Surrogate-model predictions

cubic CoAl(110) on orthorhombic CoGe2(110)
functional: ML-estimated r²SCAN+rVV10
work of separation: 3.21 J/m²

CsCl-type HoRh(110) on orthorhombic Ti6Ge5(011)
functional: ML-estimated r²SCAN+rVV10
work of separation: 2.86 J/m²

Cmcm SrSn(010) on Pm-3m ThRh3(110)
functional: ML-estimated r²SCAN+rVV10
work of separation: 2.42 J/m²

rhombohedral Ba3Nb2O8(0001) on zircon-type YVO4(110)
functional: ML-estimated r²SCAN+rVV10
work of separation: 0.8 J/m²

P63/mcm Zr5Al3C(10-10) on P63/mmc Be(10-11)
functional: ML-estimated r²SCAN+rVV10
work of separation: 3.06 J/m²

face-centered cubic Au(111) on tetragonal AgLaOS(001)
functional: ML-estimated r²SCAN+rVV10
remark: this method failed a lab check: work of separation
work of separation: 1.48 J/m²

hexagonal YSi2(10-11) on hexagonal MnTe(0001)
functional: ML-estimated r²SCAN+rVV10
remark: this method failed a lab check: work of separation
work of separation: 0.63 J/m²

cubic InAs(100) on cubic ScPtSb(100)
functional: ML-estimated r²SCAN+rVV10
work of separation: 1.94 J/m²

trigonal Mg4Ta2O9(0001) on trigonal CaI2(0001)
functional: ML-estimated r²SCAN+rVV10
work of separation: 0.27 J/m²

R-3m HgIn(01-12) on I4/mmm Pt2Si(101)
functional: ML-estimated r²SCAN+rVV10
work of separation: 1.95 J/m²

hexagonal MoC(10-11) on orthorhombic K2SO4(001)
functional: ML-estimated r²SCAN+rVV10
remark: this method failed a lab check: work of separation
work of separation: 0.71 J/m²

Pm-3m LaPd3(111) on P63/mmc MoTe2(0001)
functional: ML-estimated r²SCAN+rVV10
remark: this method failed a lab check: work of separation
work of separation: 1.28 J/m²

tetragonal WSi2(001) on cubic Pd3Sn(110)
functional: ML-estimated r²SCAN+rVV10
work of separation: 4.03 J/m²

413 MAX phase AlTi4N3(0001) on rhombohedral RbErS2(0001)
functional: ML-estimated r²SCAN+rVV10
remark: this method failed a lab check: work of separation
work of separation: 0.4 J/m²

orthorhombic PtO2(100) on cubic KCl(110)
functional: ML-estimated r²SCAN+rVV10
work of separation: 1.03 J/m²

tetragonal Ta2B(101) on layered LiNbO2(0001)
functional: ML-estimated r²SCAN+rVV10
remark: this method failed a lab check: work of separation
work of separation: 1.23 J/m²

Ta2B(101) (CuAl2 type)–Pb(001) interface
functional: ML-estimated r²SCAN+rVV10
remark: this method has passed no lab check, and failed one on pairs that react
work of separation: 2.22 J/m²

PtSi(111) (MnP type)–Sb(0001) interface
functional: ML-estimated r²SCAN+rVV10
remark: this method has passed no lab check, and failed one on pairs that react
work of separation: 1.05 J/m²

hexagonal Sr(10-10) on L12 VRh3(100)
functional: ML-estimated r²SCAN+rVV10
work of separation: 2.47 J/m²

P-6m2 WC(10-10) on I4/mcm Co2B(101)
functional: ML-estimated r²SCAN+rVV10
work of separation: 4.73 J/m²

trigonal GaPO4(0001) on hexagonal MnTe(10-12)
functional: ML-estimated r²SCAN+rVV10
work of separation: 1.33 J/m²

cubic LaRh2(111) on body-centered cubic Li(110)
functional: ML-estimated r²SCAN+rVV10
work of separation: 1.77 J/m²

tetragonal Hf5Te4(110) on cubic MgS(100)
functional: ML-estimated r²SCAN+rVV10
remark: this method failed a lab check: work of separation
work of separation: 0.77 J/m²

Fm-3m Pt(111) on Fm-3m TbAs(100)
functional: ML-estimated r²SCAN+rVV10
work of separation: 2.93 J/m²

trigonal B2O3(01-11) on NaCl-type NaI(100)
functional: ML-estimated r²SCAN+rVV10
work of separation: 0.3 J/m²

NiSi(011) (MnP type)–Rh(001) interface
functional: ML-estimated r²SCAN+rVV10
remark: this method has passed no lab check, and failed one on pairs that react
work of separation: 4.71 J/m²

tetragonal TlSe(100) on trigonal Pr2O2Se(0001)
functional: ML-estimated r²SCAN+rVV10
work of separation: 0.68 J/m²

P4/mmm TiAl(101) on Pmmn CuTe(001)
functional: ML-estimated r²SCAN+rVV10
work of separation: 1.34 J/m²

hexagonal WN(0001) on trigonal NiTe2(0001)
functional: ML-estimated r²SCAN+rVV10
work of separation: 2.27 J/m²

P-62m TaN(11-20) on F-43m ScAuSn(100)
functional: ML-estimated r²SCAN+rVV10
remark: this method failed a lab check: work of separation
work of separation: 1.96 J/m²

cubic TiN(100) on tetragonal Pd4S(110)
functional: ML-estimated r²SCAN+rVV10
work of separation: 2.37 J/m²

orthorhombic PtSi(101) on monoclinic Pt3Si(10-1)
functional: ML-estimated r²SCAN+rVV10
work of separation: 3.03 J/m²